Estimated by a model fitted to DFT

Q: What does ML-estimated HSE06 give for Be replacing a Si atom next to an extra, interstitial F atom in alpha-quartz SiO2 in P3221?
A: The reaction energy gain for Be_Si(0) + F_i(+1) → Be_Si–F_i(+1) is 1.8 eV.

Q: What does ML-estimated HSE06 give for B substituting for Hf as a nearest neighbour of one Zn atom in place of a host Hf atom in hafnon, HfSiO4 (remark: shallow levels aren't counted)?
A: The CBM-referenced depth of ε(-1/-2) is 5.57 eV.

Task: estimate the surrogate HSE06 result for interstitial C atoms in the +4 charge state in ZrO2 in P42/nmc (tetragonal).
Answer: energy barrier for diffusion (excluding formation) 1.59 eV

Q: What does ML-predicted HSE06 give for As on N's site next to interstitial N in 2H-AlN (remark: shallow levels aren't counted)?
A: The thermodynamic charge transition level (+2/+1) from the valence band is 1.62 eV.